Cs2PtSb2 [Cmcm] by ML-r2SCAN+rVV10 -> elastic stiffness constant C11 33 GPa
Ni2Pt3Au2 [I4/mmm] by ML-r²SCAN -> elastic stiffness constant C11 313 GPa
Ni7Ga [Fm-3m] by ML-r²SCAN -> elastic stiffness constant C11 280 GPa
Y3PdSi3 [Amm2] by ML-r²SCAN -> elastic stiffness constant C11 168 GPa